Within ML-r²SCAN shifted to the HSE06 gap, Cu2ZrSe3 in #12 is found to have an α_dir(589 nm) of 13 per μm.

C28H22CuN8O6 in #2 was studied in ML-r²SCAN+rVV10 shifted to the HSE06 gap, where its α_dir(589 nm) equals 0 per μm.

Within ML-r²SCAN+rVV10 shifted to the HSE06 gap, Ag2TeI4 in #87 is found to have an α_dir(589 nm) of 0 per μm.

Within ML-r²SCAN+rVV10 shifted to the HSE06 gap, ordered Rb0.5Na0.5AgCl2 in #64 is found to have an α_dir(589 nm) of 0 per μm.

Within ML-r²SCAN+rVV10 shifted to the HSE06 gap, InAl4Te7 in #31 is found to have an α_dir(589 nm) of 6 per μm.

Within ML-r²SCAN+U shifted to the HSE06 gap, Na2Co(GeO4)F in Pbcn is found to have an α_dir(589 nm) of 0 per μm.

Within ML-r²SCAN+U shifted to the HSE06 gap, V4O2(O3)(SbO4)3(O2)2 in #35 is found to have an α_dir(589 nm) of 0 per μm.

cesium metagermanate in #64 was studied in ML-r²SCAN shifted to the HSE06 gap, where its α_dir(589 nm) equals 0 per μm.

CuSc2O4 in #227 was studied in ML-r²SCAN shifted to the HSE06 gap, where its α_dir(589 nm) equals 3 per μm.

Gd2Ni2O7 in #2 was studied in ML-r²SCAN+U shifted to the HSE06 gap, where its α_dir(589 nm) equals 2 per μm.

Within ML-r²SCAN shifted to the HSE06 gap + spin-orbit coupling, Rb3Lu2BiO6 in #12 is found to have an α_dir(589 nm) of 0 per μm.

NaSc6TaCu5O17 in #4 was studied in ML-r²SCAN+U shifted to the HSE06 gap, where its α_dir(589 nm) equals 0 per μm.

PuTa2OS6Cl6 in P-1 was studied in ML-r²SCAN+rVV10 shifted to the HSE06 gap, where its α_dir(589 nm) equals 2 per μm.

HTaS3 in P4mm was studied in ML-r²SCAN shifted to the HSE06 gap, where its α_dir(589 nm) equals 4 per μm.

Within ML-r²SCAN+rVV10 shifted to the HSE06 gap, KSrSmCl6 in #163 is found to have an α_dir(589 nm) of 0 per μm.

Within ML-r²SCAN+U shifted to the HSE06 gap, CeGeO3 in #14 is found to have an α_dir(589 nm) of 0 per μm.